These calculated values have been blurred a little, so none is exact

Crystal & Symmetry & Case & Theory & Remark & Result \\
\hline
BAs & - & -2 state of vacancy-assisted Te on As sites (with V_As), zinc-blende & approximate r2SCAN & In r2SCAN the search met a form with two or more host atoms on other elements' sites, 8.0 eV under the path's top; The r2SCAN search in 64 sites also met a path whose top is at only about 7.8 eV; The program warned of excitonic_instability at the lowest form or on the highest hop, so an electronic state may not be the lowest & long-range migration barrier (in all three dimensions) 9.1 eV \\
monoclinic ZrO2 & - & Sc_Zr-Si_Zr complex & approximate HSE06 & the host may rearrange around Sc_Zr–Si_Zr(+1) & charge-conserving binding energy for Sc_Zr(0) + Si_Zr(+1) → Sc_Zr–Si_Zr(+1) 0.44 eV \\
4H-SiC & - & C vacancy adjacent to the Mg-on-Si substitution & approximate HSE06 & - & binding energy (positive if they attract) (Mg_Si(-1) + v_C(+2) → Mg_Si–v_C(+1)) 2.53 eV \\
InP & F-43m & Sn migration by the interstitial mechanism, zinc-blende, charge +2 & approximate r2SCAN & - & diffusion barrier (in all three dimensions) 0.77 eV \\